Neural-network predictions for real and hypothetical materials.

| Formula | Functional | Remark | Conduction band offset (insulator relative to the semiconductor) [eV] |
|---|---|---|---|
| film of amorphous Pr2O3 on 4H-SiC | ML-r²SCAN with hybrid band edges | a learned potential made the glass; this method failed a lab check; 4f levels left out | -0.29 |
| film of amorphous ScNdO3 on GaN | ML-r²SCAN with hybrid band edges | a learned potential made the glass; this method failed a lab check; 4f levels left out | 1.58 |
| amorphous Y0.7Bi0.3O1.5 on GaN | ML-r²SCAN with hybrid band edges | a learned potential made the glass; this method failed a lab check | 0.87 |
| amorphous Ta0.7In0.3O2.2 on monolayer MoS2 | ML-r²SCAN with hybrid band edges | a learned potential made the glass; this method failed a lab check | 1.11 |
| film of amorphous Ho0.8P0.2O2.06N0.23 on 1L-MoS2 | ML-r²SCAN with hybrid band edges | a learned potential made the glass; this method failed a lab check; 4f levels left out | 3.09 |
| film of amorphous Al0.8Ta0.2O1.7 on 4H-SiC | ML-r²SCAN with hybrid band edges | a learned potential made the glass; this method failed a lab check | 0.92 |
| film of amorphous Si0.7B0.3O1.85 on 4H-SiC | ML-r²SCAN with hybrid band edges | a learned potential made the glass; this method failed a lab check | 3.39 |
| amorphous La0.7Ti0.3O1N0.43 on monolayer MoSe2 | ML-r²SCAN with hybrid band edges | a learned potential made the glass; this method failed a lab check | 2.49 |
| film of amorphous Hf0.9Mg0.1O1.16P0.5 on 4H-SiC | ML-r²SCAN with hybrid band edges | a learned potential made the glass; this method failed a lab check | 0.16 |
| film of amorphous Sc0.8Si0.2O1.6 on Ge | ML-r²SCAN with hybrid band edges | a learned potential made the glass; this method failed a lab check | 3.02 |
| film of amorphous ZrxSn1−xO2 (x = 0.9) on 4H-SiC | ML-r²SCAN with hybrid band edges | a learned potential made the glass; this method failed a lab check | 0.15 |
| amorphous Dy2O3 on 4H-SiC | ML-r²SCAN with hybrid band edges | a learned potential made the glass; this method failed a lab check; 4f levels left out | -0.31 |
| film of amorphous Hf0.5Si0.5O1.45N0.36 on 4H-SiC | ML-r²SCAN with hybrid band edges | a learned potential made the glass; this method failed a lab check | 1.35 |
| film of amorphous Nb0.8Sc0.2O2.3 on 3C-SiC | ML-r²SCAN with hybrid band edges | a learned potential made the glass; this method failed a lab check | 0.92 |
| film of amorphous Ti0.9Dy0.1O1.95 on 4H-SiC | ML-r²SCAN with hybrid band edges | a learned potential made the glass; this method failed a lab check; 4f levels left out | -0.42 |
| film of amorphous Sc0.8Ho0.2O1.09N0.27 on GaN | ML-r²SCAN with hybrid band edges | a learned potential made the glass; this method failed a lab check; 4f levels left out | 1.26 |